tetragonal Pt4Au5 (I4/mmm), (2 1 1) facet / ML-r2SCAN+rVV10 / work function 5.39 eV
hexagonal DyPtSn (P-62m), (10-10) facet / ML-DFT-r2SCAN / work function 3.60 eV